Provenance: each value below was estimated by a machine-learned model emulating the named method, and none was calculated or measured. Some random noise has been added.

The predicted segregation energy per dopant atom for interstitial vanadium at the interface of TiN on Ge(110) (remark: an idealized interface), using ML-estimated r2SCAN, is about -3.7 eV.
The entry for Ca(001) on ScB2(10-11) (aluminium diboride structure) with an amount of Cl equivalent to 0.62 ML where the two meet (remark: this method has passed no lab check, and failed one on pairs that react) records the ML-estimated r2SCAN+rVV10 relaxed separation energy per unit area as 1.8 J/m².
This section concerns Au occupying one Sc site and an interstitial N atom in adjacent positions in the bixbyite Sc2O3 lattice, whose neutral binding energy (referenced to the two isolated neutral defects, positive if pairing is favoured) in ML-estimated HSE06 is about 1.1 eV.
At the ML-estimated r2SCAN+rVV10 level, the relaxed separation work for the Ag(111)/ReB2(11-20) (rhenium diboride structure) interface with Cl at a coverage of 1/3 ML (remark: this method has passed no lab check, and failed one on pairs that react) is 0.8 J/m2.
The table lists the ML-estimated HSE06 interstitial-to-cluster binding energy for Sc at an interstitial site bound to the BV cluster in Si (remark: all defects neutral) as 4.34 eV.
Within the ML-estimated r2SCAN approximation, the segregation energy per atom (most stable interface position minus a position inside the semiconductor) for Zr at an interstitial site where NbPd3 meets Ge(001) (remark: an idealized interface) takes the value -2.0 eV.
With ML-estimated r2SCAN, the segregation energy for the S-on-Ge substitution at the boundary between Ge(110) and a film of Sb (arsenic type) (remark: an idealized interface) is -1.8 eV.
For reference, the ML-estimated r2SCAN+rVV10 impurity-modified work of separation for Sb(0001) on monazite-type LaPO4(010) with Zr at an areal density of 7.0 nm^-2 trapped beneath the film (remark: this method failed a lab check: a work of adhesion's change between two substrates) is about 0.4 J/m2.
Evaluating the binding energy for a single O vacancy paired with one Cu atom in place of a host Sc atom at nearest-neighbour distance in Sc2O3 (Ia-3) (remark: all defects neutral) with ML-estimated HSE06 gives about 5.87 eV.
If you need the relaxed work of separation for the Ir(001)/zabuyelite-type Li2CO3(001) interface with 5.8 atoms of F per square nanometre (remark: not checked against measurements), ML-estimated r2SCAN gives 0.1 J/m2.
What does ML-estimated r2SCAN give for the relaxed work of separation (impurity left on the energetically preferred surface) of Ru(0001) deposited over 0.40 ML of S on SnO2(110) (rutile structure) (remark: not checked against measurements)? about 0.0 J/m2.
The neutral-pair binding energy (positive when the pair is more stable than its separate neutral parts) obtained with ML-estimated HSE06 for the 1NN complex of the Ta_i defect with a substitutional Ga atom in silicon is about 1.7 eV.
Result for N substituting for C adjacent to a single Cd atom replacing Si in 4H-SiC, ML-estimated HSE06 level, binding energy (cost of moving the two defects far apart, all species neutral): 3.5 eV.
